Surrogate-model predictions

{"formula": "cubic La (111) with a Zr₂InN (101̄0) overlayer", "xc": "surrogate r²SCAN+rVV10", "separation work [J/m²]": 1.69}
{"formula": "Al-terminated 211 MAX-structured Ti₂AlC (0001) with a Bi (0001) overlayer", "xc": "surrogate r²SCAN+rVV10", "remark": "this method has passed no lab check, and failed one on pairs that react", "ideal work of separation (W_sep) [J/m²]": 0.75}